MnW on amorphous Al2O3 with 7 O/nm² between them by ML-DFT-r2SCAN (remark: a learned potential made the glass; this method failed a lab check) => metal gate effective work function 5.00 eV